These calculated values have been blurred a little, so none is exact.

With the approximate r²SCAN+rVV10 with HSE06 band edges functional, the conduction offset (film less substrate) for hexagonal CdSe (0001)A grown on antifluorite Li2O (111) works out to -4.22 eV.
Within the approximate r²SCAN approximation, the migration barrier (in all three dimensions) for Ta hopping between interstitial positions in zinc-blende indium monophosphide (q = +4, unpaired electrons: 1) takes the value 2.09 eV.
We report the approximate r²SCAN with HSE06 band edges electron barrier for the Ca5Si3/Si (110) interface as about -0.06 eV.
Checked the approximate PBE0 binding energy (positive if they attract) (Nb_Zr(-1) + Si_Zr(0) → Nb_Zr–Si_Zr(-1)) for Nb on Zr's site next to Si on Zr's site in monoclinic ZrO2 (P21/c) and got about -0.11 eV.
At the approximate HSE level, the transition level below conduction band (-2/-3) for the Zn-vacancy pair (Zn_Ga–V_Ga) in zinc-blende gallium monophosphide (remark: the host may rearrange around Zn_Ga–v_Ga(-2); Zn_Ga–v_Ga can rearrange into a lower defect) is about 0.95 eV.
According to approximate r²SCAN with hybrid band edges, the electron barrier for amorphous Hf0.7P0.3O2.15 on GaN (remark: a learned potential made the glass; this method failed a lab check: barrier for electrons) equals about 1.97 eV.
Modelling Ta-vacancy-assisted migration of Ta-site Mo in rock-salt tantalum(IV) carbide (remark: The lowest form has the vacancy as far from the guest as the definition allows, so they may repel, and be kept together only by the definition) with approximate r²SCAN, one finds that the top of the highest hop in which the guest moves is about 5.2 eV.
Next is the Fe-vacancy pair (Fe_Ti–V_O) in antiferrodistortive strontium titanium trioxide (remark: sensitive to the host's soft mode; the perfect host can distort, which the reference lacks), where approximate HSE puts the transition level above valence band (+4/+3) at about 0.3 eV.
The approximate r²SCAN+rVV10 with HSE06 band edges value of the conduction offset (film less substrate) for R-3m Bi2Se3(0001) on Cmc21 Si2N2O(110) is -5.1 eV.
